# Estimates from a network trained on simulations for real and hypothetical materials

ML-r²SCAN with HSE06 band edges gives TiTe on SiGe(001) (remark: this method failed a lab check) an n-type Schottky barrier of 0.58 eV. ML-r²SCAN with HSE06 band edges gives Ta₃Sb in contact with CdSe (0001) (remark: this method failed a lab check) an n-type Schottky barrier of -0.26 eV. ML-r²SCAN with HSE06 band edges gives MgB2 on F-terminated diamond(111) (remark: this method failed a lab check) an n-type Schottky barrier of 0.79 eV. ML-r²SCAN with HSE06 band edges predicts that ScSi on GaN(000-1) (remark: this method failed a lab check) has an n-type Schottky barrier of 0.72 eV. ML-r²SCAN with HSE06 band edges gives ErAu in contact with SiGe (110) (remark: this method failed a lab check; 4f levels left out) an n-type Schottky barrier of 0.60 eV. ML-r²SCAN with HSE06 band edges predicts that Sc₃CoC₄ in contact with Ga₂AsP (110) (remark: this method failed a lab check) has an n-type Schottky barrier of 0.88 eV. ML-r²SCAN with HSE06 band edges predicts that ZrGa in contact with Ge (111) (remark: this method failed a lab check) has an n-type Schottky barrier of 0.50 eV. ML-r²SCAN with HSE06 band edges predicts that ZrGa₂ in contact with Ga₂AsSb (110) (remark: this method failed a lab check) has an n-type Schottky barrier of 0.03 eV. ML-r²SCAN with HSE06 band edges gives TiZn₃ in contact with GaN (0001) (remark: this method failed a lab check) an n-type Schottky barrier of 0.38 eV. ML-r²SCAN with HSE06 band edges predicts that CuSe₂ in contact with AlN (000-1) (remark: this method failed a lab check) has an n-type Schottky barrier of 3.90 eV. ML-r²SCAN with HSE06 band edges gives Mg₂Au in contact with Si (110) (remark: this method failed a lab check) an n-type Schottky barrier of 0.61 eV. ML-r²SCAN with HSE06 band edges gives Zr₂Rh in contact with AlGaN₂ (000-1) (remark: this method failed a lab check) an n-type Schottky barrier of 1.60 eV. ML-r²SCAN with HSE06 band edges gives Ti₂N in contact with AlN (0001) (remark: this method failed a lab check) an n-type Schottky barrier of 2.63 eV. ML-r²SCAN with HSE06 band edges predicts that BaGe₆ in contact with AlSb (110) (remark: this method failed a lab check) has an n-type Schottky barrier of 0.96 eV. ML-r²SCAN with HSE06 band edges gives Pd₃B in contact with GaSb (001) (remark: this method failed a lab check) an n-type Schottky barrier of 0.42 eV. ML-r²SCAN with HSE06 band edges gives AuZn in contact with α-Ga₂O₃ (0001) (remark: this method failed a lab check) an n-type Schottky barrier of 1.10 eV. ML-r²SCAN with HSE06 band edges predicts that HfIr3 on α-Ga2O3(0001) (remark: this method failed a lab check) has an n-type Schottky barrier of 0.57 eV. ML-r²SCAN with HSE06 band edges gives Ti₃Ir in contact with AlP (001) (remark: this method failed a lab check) an n-type Schottky barrier of 0.46 eV. ML-r²SCAN with HSE06 band edges predicts that LuB2 on 6H-SiC(000-1) (remark: this method failed a lab check) has an n-type Schottky barrier of 0.88 eV. ML-r²SCAN with HSE06 band edges gives C₄₉-TiSi₂ in contact with β-Ga₂O₃ (-201) (remark: this method failed a lab check) an n-type Schottky barrier of -0.14 eV. ML-r²SCAN with HSE06 band edges gives Be₅Au in contact with diamond (001) (remark: this method failed a lab check) an n-type Schottky barrier of 4.46 eV. ML-r²SCAN with HSE06 band edges gives RuZn₃ in contact with BP (001) (remark: this method failed a lab check) an n-type Schottky barrier of 1.18 eV. ML-r²SCAN with HSE06 band edges predicts that Au₂Ga in contact with ZnS (110) (remark: this method failed a lab check) has an n-type Schottky barrier of 1.61 eV. ML-r²SCAN with HSE06 band edges predicts that ZrIr₂ in contact with 3C-SiC (110) (remark: this method failed a lab check) has an n-type Schottky barrier of 0.67 eV.